Surrogate-model predictions

{"compound": "Re(10-10) deposited on TlBiTe2(0001)", "method": "estimated r2SCAN+rVV10", "remark": "this method failed a lab check: work of separation", "work of separation [J/m²]": 1.18}